Estimates, from a fitted model

# ML-estimated Debye temperature [K]; ML-estimated melting point [kelvin]; ML-estimated mean atomic volume [Å³/atom]; ML-estimated formation enthalpy [eV atom⁻¹]; ML-estimated thermal expansion coefficient [ppm/K]
Ni<sub>4</sub>LaAs<sub>12</sub>, 351 1300 17.7 -0.39 11.4
TaGeRh, 352 2000 15.3 -0.61 8.4
Ga<sub>2</sub>BaTe<sub>4</sub>, 167 1200 35 -0.92 16.8
RuZrSb, 277 2000 19.6 -0.72 8.7
SrRhIrO6, 309 1300 13.8 -1.35 9.7
DyBe2, 390 1600 15.6 -0.12 10.5
orthorhombic Te<sub>5</sub>B<sub>6</sub> (Cmmm), 276 1200 20 -0.02 10.0
Sn<sub>0.99</sub>Si<sub>0.01</sub>Sb, 204 690 29 -0.09 18.0
GdYO3, 438 2500 14.5 -3.86 9.1
NaGe<sub>3</sub>Pd, 242 830 19.4 -0.29 18.3
Fe<sub>2</sub>SrS<sub>3</sub>, 269 1400 21 -1.17 15.5
CeGe2Mo2C, 354 1900 16.4 -0.47 8.9
SrAl<sub>0.91</sub>Ga<sub>0.09</sub>Ge, 261 1300 25 -0.55 15.1
NiSi<sub>1.84</sub>P<sub>0.16</sub>, 512 1300 13.3 -0.32 11.1
Sn<sub>4</sub>FeCa, 245 970 23 -0.29 17.6
AlCa<sub>5</sub>Ge<sub>2</sub>Sb<sub>6</sub>As, 244 1300 28 -0.75 14.7
Fe0.8Os0.2Si, 573 1700 11.6 -0.41 10.8
SrCuSb<sub>3</sub>, 208 1000 27 -0.48 16.3
cubic Mo<sub>0.99</sub>Re<sub>0.01</sub> (Im-3m), 454 2900 15.5 -0.02 5.2
BGaMo, 556 1800 11.9 -0.36 8.5
BeRbGe, 256 1100 26 -0.15 22.7
SrP0.09Si2.91Au (I4mm), 367 1300 19.5 -0.39 13.1
HoAgOs4 (F-43m), 267 2300 16.7 -0.05 7.0
Sr<sub>2</sub>V<sub>8</sub>Ge<sub>3</sub>MoPd, 353 1600 17.0 -0.34 10.6
Ba<sub>3</sub>Sb<sub>2</sub>CuO<sub>9</sub>, 348 1800 14.2 -2.31 11.3
FeKSi, 272 1100 24 -0.10 21.6
Bi2YbSb2, 147 900 30 -0.45 15.7
Fe0.2376Co0.0024Ti2S4, 358 1500 18.6 -1.42 16.6
ordered Te<sub>0.5</sub>Se<sub>0.5</sub>Ta, 191 1800 22 -0.49 10.1
S0.998Fe0.002O2, 190 220 18.2 -1.14 29.9
Pb<sub>0.1</sub>Sn<sub>0.8</sub>Se<sub>0.2</sub>Te<sub>0.9</sub>, 178 890 31 -0.31 18.8
BaSbPd, 196 1400 29 -0.99 16.1